Predictions of a model fitted to DFT for known or invented materials.

triclinic C22H28N2CuO10 (No. 2) was studied in ML-HSE06, where its predicted band-gap energy equals 3.75 eV.
Within ML-r2SCAN, LaYMgGa (F-43m) is found to have a shear modulus of 29.8 GPa.
triclinic In31RhTe16S32 (No. 1) was studied in ML-r²SCAN+rVV10, where its bulk modulus B equals 21.0 GPa.
CdTi4C3 (P1) was studied in ML-LDA, where its ΔH_f equals -0.77 eV per atom.
Within an ML model of a dielectric-dependent hybrid + SOC, the junction between BiYO3 and AgTaO3, strained to BaSnO3 (001) (remark: this method failed a lab check) is found to have a valence-band edge of BiYO3 above that of AgTaO3 of 0.36 eV.
monoclinic Hf2OS3 (No. 11) was studied in ML-r²SCAN+rVV10, where its predicted band-gap energy equals 1.79 eV.
H vacancy in Sr2(NO3)(OH)3 (P-62m) was studied in ML-HSE06 (remark: further charges may be stable), where its acceptor level (0/-1) above E_v equals 2.91 eV.
the GaN (0001)–Nb3Au interface was studied in ML-r2SCAN, where its interfacial energy equals 0.78 J m⁻².
Cs4Ag2VPY8 (Cc) was studied in ML-r2SCAN, where its bulk modulus B equals 18.7 GPa.
Within ML-RPBE, a (0 0 1)-oriented orthorhombic Ni7Se4 surface (No. 18) is found to have a *CO adsorption energy ΔE from RPBE of -1.21 eV.
the GaSb (100) [F-43m]/BaCO3 (001) [Pnma] interface was studied in ML-r²SCAN+rVV10 with HSE06 band edges, where its valence-band edge of GaSb above that of BaCO3 equals 3.81 eV.
Within ML-r2SCAN, Eu on 4H-SiC(0001) is found to have an interfacial energy of 1.04 J m⁻².
Within ML-r²SCAN with HSE06's shift, amorphous Ga29Sr6Te65 (remark: a learned potential made the glass; this method failed a lab check) is found to have a predicted E_g (Tauc) of 0.93 eV.
The (01-15) surface of GaAlO3 (R32) was studied in ML-r²SCAN+rVV10, where its valence band maximum below the vacuum level equals 7.18 eV.
Within ML-HSE06, a vacancy on the Cu sublattice (V_Cu) in tetragonal Cu2CdGeTe4 (No. 121) (remark: further charges may be stable) is found to have an acceptor level (0/-1) above E_v of 0.04 eV.
Within ML-r2SCAN, the Si (110)–ZrN interface, with interfacial Pt is found to have an interfacial energy of 0.90 J m⁻².